Hf2ScSi6 [P6/mmm]
functional: ML-DFT-r2SCAN
dip reflectance: 52.0 %

Ag3GeCl7 [Cm]
functional: ML-DFT-r2SCAN
electron Fröhlich parameter α_e: 2.40

Na4Nb3MoSe4S4 [R-3m]
functional: ML-r2SCAN shifted to the HSE06 gap
589 nm birefringence: 1.15

IrTiZr [P-421m]
functional: ML-DFT-r2SCAN
lowest bulk plasmon energy: 14.3 eV

C15H10ClFO2Te [P-1]
functional: ML-DFT-r2SCAN
r2SCAN gap without SOC: 2.31 eV

ZrCs2I2Br4 [I4/mmm]
functional: ML-r2SCAN+rVV10 shifted to the HSE06 gap
limiting efficiency of a 0.5-micrometre-thick solar cell based on the direct absorption spectrum: 1.7 %

AuSnFe2Er4Y6 [Cm]
functional: ML-DFT-r2SCAN
remark: 4f moments left out
magnetic moment per atom: 0.002 μB/atom

C10H8MnN6O4Se2 [P-1]
functional: ML-r2SCAN+rVV10 and HSE06
electronic polarizability: 38.5 Å³ per formula unit

Al4Rh2Ba [P4/mmm], neutral missing Rh atom (v(Rh)), Rh-rich limit
functional: ML-DFT-r2SCAN
unrelaxed defect formation energy: 2.85 eV

Co3Mg [Imm2]
functional: ML-DFT-r2SCAN
highest plasma frequency ω_p in any direction: 6.19 eV

RuAg2Ca [Cmcm]
functional: ML-DFT-r2SCAN
solar absorptance of an opaque sample: 39.7 %

MnAu4 [I4/m]
functional: ML-DFT-r2SCAN
electronic DOS at the Fermi energy: 0.286 per eV per atom

AlZn2Zr3 [P4/mmm]
functional: ML-DFT-r2SCAN
400–700 nm absorption cross section per volume of a sphere in water in the small-particle limit: 13.9 μm²/μm³

Sn3Pt4GaLa2 [P-4m2]
functional: ML-DFT-r2SCAN
Fermi-level density of states: 0.543 per eV per atom

PtRh2Y [P4/mmm]
functional: ML-DFT-r2SCAN
universal elastic anisotropy (A_U): 0.35

AlPt5 [Cmmm]
functional: ML-DFT-r2SCAN
reflectance at a wavelength of 450 nm: 62.7 %

CoIr3V2 [Cmmm]
functional: ML-DFT-r2SCAN
spectral extent of optical hyperbolicity: 0.000 eV

V4Ga4Sr7CaO24 [P-43m]
functional: ML-PBE0
estimated band gap with SOC: 4.07 eV

CuYSi [P4/mmm]
functional: ML-DFT-r2SCAN
cohesive energy: 4.87 eV/atom

Fm-3m Ag(111) on P6322 CaTa4O11(11-22)
functional: ML-r2SCAN+rVV10
potential step due to the interface dipole: 0.04 eV

Al2Pd3Sc [P4/mmm]
functional: ML-DFT-r2SCAN
Young's modulus: 128 GPa

Pt5GaIn [P4/mmm]
functional: ML-DFT-r2SCAN
Young's modulus: 163 GPa

HfTi2Si3 [P-3m1]
functional: ML-DFT-r2SCAN
phonon contribution to the Helmholtz free energy (T = 298 K): 17 meV atom⁻¹

hexagonal Cd(0001)/monoclinic B4C(010) contact
functional: ML-r2SCAN+rVV10 with HSE06 band edges
remark: this method failed a lab check
Φ_Bp: 1.70 eV